Estimates, from a fitted model

# ML-estimated lattice constant a [Å]; ML-estimated bulk modulus [gigapascals]
Cd5S3 [I4/mcm, tetragonal]: 9.04 47.1
TbGeRuO [P4/nmm, tetragonal]: 4.155 140
Sc3AgSb2Se2 [P-4m2, tetragonal]: 4.709 61
SmZr3H3O6 [R3m]: 7.50 122
Ru2CaAs10 [P42/nnm, tetragonal]: 8.03 99
CoDyAs [F-43m, cubic]: 5.476 110
KCeGe [P63mc, hexagonal]: 5.901 28.6
Mg3GaCo2 [Fd-3m]: 9.25 83
Ba3Nb2CuO9 [P-3m1]: 5.558 136
NbNa7N4 [Pa-3, cubic]: 7.38 54
Ru2Sc3Pd [P4/mmm, tetragonal]: 3.172 138
C3Pd4Sb4 [I-42m]: 6.268 105
Mn0.16Ni0.84ZrF6 [Fm-3m]: 8.73 52
In7Rb [R-3m, rhombohedral]: 7.77 28.6
K2Ba5Sn3 [I4/mmm]: 7.98 20.3
Fe2Hf0.86Ti0.14 [P63/mmc, hexagonal]: 5.761 177
ZnY3N [Pm-3m, cubic]: 4.653 92
HgICl [P4/nmm]: 5.989 13.7
GaAuEu [P213, cubic]: 6.62 60
Sc0.774Fe1.806Al0.23O4 [Fd-3m, cubic]: 8.81 181
LiGeBiO4 [I-4, tetragonal]: 8.29 60
Sr2Ru0.4Fe0.6O4 [I4/mmm]: 4.245 129
Y4Ni3Dy [P4/mmm]: 6.73 61
Ti0.9In0.1 [P63/mmc, hexagonal]: 7.82 104
Zr2Er2O7 [Fd-3m, cubic]: 9.99 171
Pr3As2 [P4/mbm]: 8.71 69
Ga2Li3P3O9 [P63/m, hexagonal]: 8.03 56
Ba8Y6OF32 [R-3, rhombohedral]: 8.05 69
Hg2AgMn [P4/mmm, tetragonal]: 4.474 74
SbI (antimony monoiodide) [P42/ncm, tetragonal]: 5.366 16.5
AlCa2ClN2 [R-3m, rhombohedral]: 3.846 81
MgAs2S4 [Fd-3m, cubic]: 10.28 30.0